Machine-learning estimates, not calculations

Ta2C(10-10) deposited on Rb2P3(001) by ML-predicted r²SCAN+rVV10 (remark: this method failed a lab check: work of separation) => work of separation 2.22 J/m²
P-6m2 MoC(10-10) on Pbca PdS2(001) by ML-predicted r²SCAN+rVV10 (remark: this method failed a lab check: work of separation) => work of separation 1.22 J/m²
Fm-3m ScS(100) on I-42m Zr3GeO8(001) by ML-predicted r²SCAN+rVV10 (remark: this method failed a lab check: work of separation) => work of separation 1.84 J/m²
Pt3Si(11-1) deposited on La4Ti3O12(01-12) by ML-predicted r²SCAN+rVV10 (remark: this method failed a lab check: work of separation) => work of separation 1.9 J/m²
Pt3Sn(111) bonded to NiSi2(111) (fluorite structure) by ML-predicted r²SCAN+rVV10 (remark: this method has passed no lab check, and failed one on pairs that react) => work of separation 3.08 J/m²
Ag(111) deposited on CrB(021) by ML-predicted r²SCAN+rVV10 => work of separation 2.77 J/m²
Ti4O5(001) deposited on Pd13Te3(100) by ML-predicted r²SCAN+rVV10 => work of separation 2.63 J/m²
WN(10-10) deposited on Ca(100) by ML-predicted r²SCAN+rVV10 => work of separation 2.16 J/m²
AuSn(10-11) deposited on BaPd(010) by ML-predicted r²SCAN+rVV10 => work of separation 1.77 J/m²
HfIr3(111) deposited on GaS(0001) by ML-predicted r²SCAN+rVV10 (remark: this method failed a lab check: work of separation) => work of separation 1.21 J/m²
FeAl3Si2(001) deposited on TiSe2(0001) by ML-predicted r²SCAN+rVV10 => work of separation 1.26 J/m²
Al4C3(0001) deposited on Cs2PtC2(10-10) by ML-predicted r²SCAN+rVV10 => work of separation 0.38 J/m²
TiN(001) bonded to V-terminated V3Si(111) (A15 structure) by ML-predicted r²SCAN+rVV10 (remark: this method has passed no lab check, and failed one on pairs that react) => work of separation 2.99 J/m²
ZrB12(111) deposited on LiRhO2(0001) by ML-predicted r²SCAN+rVV10 (remark: this method failed a lab check: work of separation) => work of separation 0.99 J/m²
Pnma Pt2Ge3(201) on P4132 Ta3Al2C(100) by ML-predicted r²SCAN+rVV10 => work of separation 3.34 J/m²
ZrSi2(010) deposited on Ti2N(110) by ML-predicted r²SCAN+rVV10 => work of separation 4.23 J/m²